Surrogate-model predictions

Compound & Method & Remark & Work of separation [J/m2] \\
\hline
YB$_{2}$ (10$\bar{1}$1)/YTaO$_{4}$ (001) & ML-estimated r2SCAN+rVV10 & this method failed a lab check: work of separation & 1.64 \\
body-centered cubic W (100)/ZnPdF$_{6}$ (12$\bar{3}$2) & ML-estimated r2SCAN+rVV10 & this method failed a lab check: work of separation & 5.37 \\